Properties predicted by machine learning for possibly hypothetical materials (not first-principles results):

Calculations on Rb₁₆Pb₇PdF₃₂(111) surface (P4/mmm) with ML-DFT-r2SCAN yield a γ_surf of 0.22 J m⁻².